ML-r²SCAN gives the orthorhombic ordered Ru2Ge0.5Si2.5 (102) surface (P2_12_12, orthorhombic) an ionization energy of 4.9 eV.
ML-r²SCAN gives Nb4N5 on AlSb(110) an interface energy of 1.2 J/m².
ML-r²SCAN gives Nb2O5 (C2/m) a hole mass of 3.0 m_e.
ML-r²SCAN gives the (100) surface of MgAlB6 (Cmce) an ionization energy of 4.1 eV.
ML-r2SCAN+D3 gives glassy Te72Sb15As13 (remark: a learned potential made the glass) an estimated gap without tail states of 0.9 eV.
ML-r2SCAN+U predicts that triclinic LiVO(PO4) (P1, triclinic) has a shear modulus of 61 GPa.
ML-r2SCAN on a learned potential's paths predicts that vacancy-mediated indium self-diffusion in hexagonal RuIn2 (P6_222, hexagonal) (path: the easiest) has a migration barrier of 0.6 eV.
ML-HSE06 on a learned potential's paths gives potassium interstitial migration in monoclinic KInSb4 (C2, monoclinic) (path: the easiest) a migration barrier of 0.3 eV.
ML-r²SCAN predicts that MgAl2B28 (Cm) has a hole mass of 1.0 m_e.
ML-r2SCAN+U gives Cr and Sc on each other's sites in rhombohedral Ni3ScCrO6 (R-3c, rhombohedral) (charge: 0) an energy to exchange two nearby atoms of 1.2 eV.
ML-PBEsol with spin–orbit coupling predicts that L12 Rh3Ti has a phonon-limited resistivity at 300 K of 13 μΩ cm.
ML-r2SCAN+rVV10 gives trigonal Cu2MgSe2 (P-3m1, trigonal) (temperature: 300) a mean lattice thermal conductivity with one isotope of each element at 300 K by the Boltzmann equation in r2SCAN of 1.1 W/(m K).